{"formula": "P63/mmc MoTe2(0001) on Pn-3m SiC2N4(110), fit 3", "xc": "ML-r2SCAN+rVV10", "interface dipole barrier [eV]": -0.27}
{"formula": "SnO(001) [P4/nmm]/Ba2HfS4(001) [I4/mmm]", "xc": "ML-r2SCAN+rVV10", "interface dipole barrier [eV]": 0.27}